ordered Ca5Al1.5Ga0.5Ru3 (I2_13, cubic) was studied in ML-r²SCAN, where its resistivity at 300 K equals 83 μΩ cm.